Q: What does ML-HSE06 give for Fe₄TiO₆ (I-4)?
A: The predicted energy band gap is 2.0 eV.

Task: estimate the ML-HSE06 result for K₃TmS₃ (C2/m) (remark: 4f levels left out).
Answer: predicted energy band gap 3.6 eV

Q: What does ML-HSE06 give for La₂SiTe (P6₃/mmc)?
A: The predicted energy band gap is 0.0 eV.

Q: What does ML-HSE06 give for Sr₂IrSiSe₆ (P2₁)?
A: The predicted energy band gap is 0.7 eV.

Task: estimate the ML model of an optimally tuned hybrid with spin-orbit coupling result for MgGa₂SiN₄ (I-42m).
Answer: predicted energy band gap 4.7 eV

Task: estimate the ML-HSE06 result for C₅H₄BaN₂O₅ (P-1).
Answer: predicted energy band gap 4.8 eV

Task: estimate the ML-HSE06 result for KRb₅Ra₄Hg₃F₂₂ (P4/mmm).
Answer: predicted energy band gap 0.6 eV

Task: estimate the ML-HSE06 result for Mo₂H₂₆C₃₄SO₉ (P-1).
Answer: predicted energy band gap 2.4 eV

Task: estimate the ML-HSE06 result for ordered Zn₀.₉₃₇₅Mg₀.₀₆₂₅SiO₃ (I-42m).
Answer: predicted energy band gap 5.4 eV

Q: What does ML-HSE06 give for Na₂HfHF₇ (P2₁/m)?
A: The predicted energy band gap is 9.4 eV.

Task: estimate the ML-evGW0 result for Sc₂Zn₃Sn₂SO₇ (Pc).
Answer: predicted energy band gap 3.5 eV

Task: estimate the ML-HSE06 result for SrGe3Se4 (Pm).
Answer: predicted energy band gap 1.1 eV

Task: estimate the ML-HSE06 result for Na₂Si₃B₁₂ (P4₂/mmc).
Answer: predicted energy band gap 1.5 eV

Task: estimate the ML-HSE06 result for Cl3In5O12 (P21/m).
Answer: predicted energy band gap 3.5 eV

Q: What does ML-HSE06 give for CsLiHfF₆ (P-31c)?
A: The predicted energy band gap is 9.3 eV.

Q: What does ML-HSE06 give for Al₁₃HfSn₇Se₇ (C2)?
A: The predicted energy band gap is 0.4 eV.

Task: estimate the ML-HSE06 result for C₃₀H₃₂N₆NiO₄Se₂Cl₄ (P-1).
Answer: predicted energy band gap 3.4 eV

Q: What does ML-HSE06 give for Na₉Sb₄P₃O₉ (C2)?
A: The predicted energy band gap is 2.2 eV.

Task: estimate the ML-HSE06 result for CsHg3Br7 (C2/m).
Answer: predicted energy band gap 2.9 eV

Task: estimate the ML-HSE06 result for Pb₇Be₈SiI₈S₄₈ (P1).
Answer: predicted energy band gap 2.3 eV

Task: estimate the ML-HSE06 result for BaUCl₆ (P-31c).
Answer: predicted energy band gap 3.3 eV

Task: estimate the ML-HSE06 result for MgZn₃Sb₃ (R-3).
Answer: predicted energy band gap 0.0 eV

Task: estimate the ML-GW (G₀W₀@HSE06) result for InSb₃₁O₄₈ (P1).
Answer: predicted energy band gap 3.9 eV

Q: What does ML-HSE06 give for La₄Y₆Mo₅N₁₅ (P-1)?
A: The predicted energy band gap is 0.1 eV.